1. Mn₃OF₅ (C2/m): ML-r2SCAN+U (remark: without LO-TO splitting) top zone-centre optical mode 602 cm^-1
2. La₂TiSiSb₄OsPd₄ (I4̄2m): ML-r²SCAN (remark: without LO-TO splitting) top zone-centre optical mode 334 cm^-1
3. Na₂Pt(SeO₃)₂ (C2/m): ML-r²SCAN (remark: without LO-TO splitting) top zone-centre optical mode 788 cm^-1
4. SrYAgS₃ (C2/m): ML-r2SCAN+rVV10 (remark: without LO-TO splitting) top zone-centre optical mode 298 cm^-1
5. Ag₂CuF₈ (P2₁/c): ML-r²SCAN (remark: without LO-TO splitting) top zone-centre optical mode 615 cm^-1
6. HfW₂O₈ (Pmn2₁): ML-r²SCAN (remark: without LO-TO splitting) top zone-centre optical mode 1064 cm^-1
7. Sc₄Cu₂₁Rh₇SeS₃₀ (P6₃/mmc): ML-r²SCAN (remark: without LO-TO splitting) top zone-centre optical mode 416 cm^-1
8. KP₇ (Pbcm): ML-r2SCAN+rVV10 (remark: without LO-TO splitting) top zone-centre optical mode 496 cm^-1
9. Cu₂ZnS₃ (Pmmn): ML-r²SCAN (remark: without LO-TO splitting) top zone-centre optical mode 361 cm^-1
10. KFeO(CO₃) (P2₁/c): ML-r2SCAN+U (remark: without LO-TO splitting) top zone-centre optical mode 1539 cm^-1
11. LiVO(AsO₄) (P6₃mc): ML-r2SCAN+U (remark: without LO-TO splitting) top zone-centre optical mode 963 cm^-1
12. Zn₂AuSbO₆ (C2/c): ML-r²SCAN (remark: without LO-TO splitting) top zone-centre optical mode 727 cm^-1
13. YAg₂F₆ (Immm): ML-r²SCAN (remark: without LO-TO splitting) top zone-centre optical mode 423 cm^-1
14. Sr₂BiN₂ (C2/m): ML-r²SCAN (remark: without LO-TO splitting) top zone-centre optical mode 1503 cm^-1
15. PrMnB₄ (I4/mmm): ML-r²SCAN (remark: without LO-TO splitting) top zone-centre optical mode 959 cm^-1
16. UGeO4 (I41/a): ML-r2SCAN+U (remark: without LO-TO splitting) top zone-centre optical mode 768 cm^-1
17. Na11ThAs5 (P-3c1): ML-r²SCAN (remark: without LO-TO splitting) top zone-centre optical mode 232 cm^-1
18. Co₂NiBiRh (Imma): ML-r²SCAN (remark: without LO-TO splitting) top zone-centre optical mode 259 cm^-1
19. In₇Si₂ (C2/m): ML-r²SCAN (remark: without LO-TO splitting) top zone-centre optical mode 294 cm^-1
20. Ca₂TaN₃ (C2/c): ML-r²SCAN (remark: without LO-TO splitting) top zone-centre optical mode 884 cm^-1
21. AgAlCr4Se8 (F-43m): ML-r²SCAN (remark: without LO-TO splitting) top zone-centre optical mode 333 cm^-1
22. Cs₃GdLuBr₉ (R3̄c): ML-r2SCAN+rVV10 (remark: without LO-TO splitting) top zone-centre optical mode 201 cm^-1
23. Bi₂Te₈PtPb₆ (C2/m): ML-r²SCAN (remark: without LO-TO splitting) top zone-centre optical mode 142 cm^-1
24. Sc₁₇Ir₆VO₃₆ (P1): ML-r²SCAN (remark: without LO-TO splitting) top zone-centre optical mode 690 cm^-1
25. Ca₂CrHfO₇ (Cm): ML-r2SCAN+U (remark: without LO-TO splitting) top zone-centre optical mode 936 cm^-1
26. Sr8Cd6Hg2SeS15 (P-1): ML-r²SCAN (remark: without LO-TO splitting) top zone-centre optical mode 315 cm^-1
27. In₃Fe₂SiNi₂O₁₂ (P1̄): ML-r2SCAN+U (remark: without LO-TO splitting) top zone-centre optical mode 773 cm^-1
28. Cs₂Rb₂BeAs₂ (R3̄m): ML-r2SCAN+rVV10 (remark: without LO-TO splitting) top zone-centre optical mode 788 cm^-1
29. Ba₂₄Nb₁₅VO₆₄ (R3m): ML-r²SCAN (remark: without LO-TO splitting) top zone-centre optical mode 863 cm^-1
30. Ba₂BiAlTe₅ (Cmc2₁): ML-r2SCAN+rVV10 (remark: without LO-TO splitting) top zone-centre optical mode 346 cm^-1
31. Bi₂InS₄F (C2/m): ML-r2SCAN+rVV10 (remark: without LO-TO splitting) top zone-centre optical mode 341 cm^-1
32. MnGeTe₃ (C222₁): ML-r2SCAN+rVV10 (remark: without LO-TO splitting) top zone-centre optical mode 244 cm^-1